compound, symmetry, case, method, remark, result
GaSbP2Se8, P222, -, ML-r²SCAN and r²SCAN+rVV10, -, clamped-ion dielectric permittivity ε(∞) 7.07
"a-HfLaON (29.6 at.% Hf, 10.4 at.% La, 30 at.% O and 30 at.% N)", -, -, ML-r²SCAN+rVV10, a learned potential made the glass, ρ 8.85 g/cm³
phosphorus in iridium at 700 K, -, -, ML-r²SCAN, -, Gibbs energy of GB segregation -1.77 eV
TlGeO5P, Pnna, -, ML-r²SCAN, -, electron effective mass 0.80 m0
Dy2Ti2O7, C2/m, -, ML-r²SCAN+U, -, K0 131 GPa
CoSi2(110)/ML MoSi2N4, -, -, ML-r²SCAN+rVV10, -, unrelaxed interfacial cleavage energy 0.34 J/m²
amorphous Hf79Pb13Si8 oxide, -, -, ML-r²SCAN with HSE06's shift, a learned potential made the glass; this method failed a lab check, estimated Tauc gap 4.49 eV
"Nd(0001) on a RbLuSe2(11-20) substrate, coincidence cell 2", -, -, ML-r²SCAN+rVV10, this method failed a lab check, work per unit area to separate the interface into two free surfaces 0.96 J/m²
In5Sr3, Cmcm, "neutral indium vacancy, In-rich growth conditions", ML-r²SCAN, -, E_form 1.35 eV
CaGa2SiN4, Pmn21, -, ML-r²SCAN, -, electronic dielectric permittivity εel (r2SCAN meta-GGA) 4.97
Mo3S3I, R-3, -, ML-r²SCAN+rVV10, -, G-modulus 27.3 GPa
Ga21Zn5Nb10, P63mc, -, ML-GGA-PBEsol, -, K0 138 GPa